{"compound": "Sc5MgB4N4", "space_group": "P63/mmc, No. 194", "method": "ML-DFT (r2SCAN)", "plasma frequency [eV]": 2.77}
{"compound": "LaGeSb", "space_group": "Pmm2, No. 25", "method": "ML-r2SCAN+rVV10", "plasma frequency [eV]": 3.84}